Estimates, from a fitted model

For each compound: ML-estimated thermal conductivity [W/(m K)]; ML-estimated tensile modulus [GPa]
KCa₄NbSiN₆ 2.38 133
NH4Fe(NH3)F4 1.95 39.5
SrLi2SnSe4 1.42 42.8
K₃P₂Ga (space group P2₁/c) 1.56 27.3
Si₃S₃.₇₁N₀.₀₆₆O₀.₁₅₄ 2.84 33.9
Mg₂O₁₂Rb₂Se₃ 1.77 62
RbAg₅Te₃ 0.193 29.9
KSe 1.10 22.5
ScBiPt 3.99 127
LaPSe₄ 1.22 41.0
BaEuFeNiO5 3.90 150
Na₂ZrTe₃ 0.85 34.8
CsGeS3 1.02 17.6
Nd2Ge12As7 6.5 102
Gd₄Hg₃S₉ 1.10 61
AgCoTe₂ 11.8 63
Ba₂Zn₂AgP₃ 1.68 90
Ba0.27La0.001F2.73 1.09 15.2
La₂Zr₂V₄O₁₇ 2.80 95
Y₂Sn₂S₇ 1.07 79
Eu₂Ni₃S₂ 2.13 103
MgAgP 2.02 99
Cd₀.₇₂Mn₀.₂₈Te 1.85 35.5